(11-2)-oriented Y₂TiO₅ surface in C2/c / ML-r²SCAN / VBM depth below vacuum 6.43 eV
interface of In₀.₁₈₇₅Al₀.₁₂₅Ga₀.₆₈₇₅Sb with AlSb (substrate: In₀.₄₃₇₅Ga₀.₅₆₂₅Sb(001)) / ML-HSE06 + spin-orbit coupling (remark: this method failed a lab check) / valence band step from AlSb to In₀.₁₈₇₅Al₀.₁₂₅Ga₀.₆₈₇₅Sb 0.39 eV